Approximate values: calculated results with some random noise added.

Modelling 1L-HfS3/1L-BiITe (remark: this method failed a lab check: barrier for holes) with approximate r2SCAN+rVV10 with HSE06 band edges, one finds that the hole barrier from the lower sheet into the upper is 0.38 eV.
In the approximate r2SCAN+rVV10 with HSE06 band edges description of PdS2 on GaSe (remark: this method failed a lab check: barrier for holes), the hole barrier from the lower sheet into the upper is -0.09 eV.
For 1L-Cu2WS4/1L-HfNBr (remark: this method failed a lab check: barrier for holes), the hole barrier from the lower sheet into the upper at the approximate r2SCAN+rVV10 with HSE06 band edges level of theory is about -0.95 eV.
Note that the approximate r2SCAN+rVV10 with HSE06 band edges hole barrier from the lower sheet into the upper for 1L-InSe/1L-WS2 (remark: this method failed a lab check: barrier for holes) is about 0.11 eV.
Estimated hole barrier from the lower sheet into the upper for 1L-SnSe/1L-GaSe (remark: this method failed a lab check: barrier for holes) (approximate r2SCAN+rVV10 with HSE06 band edges): about -1.94 eV.
At the approximate r2SCAN+rVV10 with HSE06 band edges level, the hole barrier from the lower sheet into the upper for Mo0.25W0.75Se2 on HfSe2 (remark: this method failed a lab check: barrier for holes) is 0.0 eV.
System: WSi2N4 on TiNBr (remark: unreliable, as it has next to no gap; this method failed a lab check: barrier for holes); functional: approximate r2SCAN+rVV10 with HSE06 band edges; hole barrier from the lower sheet into the upper: about -0.7 eV.
This section concerns 1L-InSe/1L-SnSe (remark: this method failed a lab check: barrier for holes), whose hole barrier from the lower sheet into the upper in approximate r2SCAN+rVV10 with HSE06 band edges is about 1.56 eV.
For 1L-CdBr2/1L-PtSe2 (remark: this method failed a lab check: barrier for holes), approximate r2SCAN+rVV10 with HSE06 band edges gives the hole barrier from the lower sheet into the upper as 2.4 eV.
The table lists the approximate r2SCAN+rVV10 with HSE06 band edges hole barrier from the lower sheet into the upper for WTeS on HfSeS (remark: this method failed a lab check: barrier for holes) as 0.27 eV.
Q: What is the approximate r2SCAN+rVV10 with HSE06 band edges hole barrier from the lower sheet into the upper for 1L-Mo0.75W0.25S2/1L-MoTeSe (remark: this method failed a lab check: barrier for holes)? A: about 0.50 eV.
The hole barrier from the lower sheet into the upper that approximate r2SCAN+rVV10 with HSE06 band edges assigns to 1L-GaS/1L-WSSe (remark: this method failed a lab check: barrier for holes) is about 1.23 eV.
